# A fitted model's guesses for known or invented materials (not simulated directly)

Calculations on Cd12SbTe10I (No. 115) with ML-HSE06 hybrid DFT yield an estimated band gap with spin-orbit coupling of 1.0 eV.
Calculations on Fe3Zn2Au3 (No. 63) with ML-r2SCAN meta-GGA yield an absorption of a small sphere in water (400 to 700 nm) of 18 μm²/μm³.
With ML-r2SCAN meta-GGA, we obtain for Ni4Pt3Ga (No. 166) a width of hyperbolic range of 0.00 eV.
Calculations on Pnma strontium metatantalate (101)/F-43m zinc selenide (110) with ML-r2SCAN+rVV10 with HSE06 band edges yield a conduction offset (film less substrate) of 0.2 eV.
Calculations on Rb2AuBr5 (No. 107) with ML-r2SCAN+rVV10 yield a cohesive energy of 2.7 eV/atom.
With ML-r2SCAN+rVV10, we obtain for Sn2(AsF4)F3 (No. 62) a gap slope with pressure of -99 meV/GPa.
Calculations on BaSr2MgGe2O8 (No. 164) with ML-r2SCAN shifted to the HSE06 gap yield a refractive index at 589 nm (across c) of 1.8.
With ML-r2SCAN+rVV10 shifted to the HSE06 gap, we obtain for RaSb2Cl12 (No. 1) a refractive index at 589 nm (along c) of 1.9.